Source of all values: a machine-learned model estimating the named method's output, not calculations or measurements. Some random noise has been added.

Estimated interstitial detachment energy (cost of moving the added interstitial far from the cluster, all species neutral) for the Pd_i defect attached to the vacancy-centred C3V cluster in diamond cubic Si (Fd-3m) (ML-HSE06): 2.9 eV.
The binding energy of the added interstitial for interstitial H bound to a monovacancy with three C substituted in its first shell in diamond cubic Si (remark: all defects neutral), according to ML-HSE06, is about 3.3 eV.
For a dopant-vacancy complex of composition C4V in diamond cubic Si (Fd-3m), the cluster binding energy (isolated neutral vacancy and dopants minus the neutral cluster) expected from ML-HSE06 is 2.40 eV.
In the case of Na at an interstitial site adjacent to S at an interstitial site in zinc-blende SiGe (alloy in an ordered configuration), the binding energy E_b (neutral defects, > 0 is attractive) from ML-HSE06 is 1.1 eV.
